ML-r2SCAN+rVV10 predicts that amorphous N70Si30 at 2.982 g/cm³ (remark: a learned potential made the glass) has an E_form of -0.62 eV per atom.

ML-r2SCAN+rVV10 predicts that amorphous Sb52P6Se11Te31 (remark: a learned potential made the glass) has an E_form of 0.03 eV per atom.